# ML estimates for real and hypothetical materials (not first-principles results)

With ML-r2SCAN meta-GGA, we obtain for ScPdRhZn (R3m) a ρ0λ product of 17.1 ×10⁻¹⁶ Ω m².